Estimates, from a fitted model

# ML-estimated band gap [electron volts]
SrNa4(BO3)2: 5.09
Cu2.09Zn0.9964Pt0.0636Ge0.95Se4: 1.35
monoclinic IrTl2PbO4 (space group C2/c, No. 15): 1.26
BaK2SnS4: 3.30
Rb3Li3.4Na0.6B7O14: 6.24
FeC6S3.76O0.24N6: 3.48
BN0.9Sb0.1: 3.41
V3H5O10: 2.83
MnAlBO4: 5.33
Ba2O3: 3.51
Ca2LaSbO6: 4.11
RbCo2LiSe4: 0.75
Ga1.42Sb0.58Se0.06: 0.63
HgOI: 2.08
hexagonal Cd0.94Zn0.06Se (space group P63mc, No. 186): 1.78
SbOBr: 2.99
ScP12: 0.98
Na0.5As0.08Ge0.92Pb1.75S4: 2.05
Al0.1Cd0.9As0.1Te0.9: 1.33
Ag2ZnGeTe4: 0.80
Rb2Cd3(B4S7)4: 3.01
BaCdAs2Se7: 1.75
Ge0.85Sn0.15: 0.40
SrLa0.5Gd0.5Al3O7: 6.00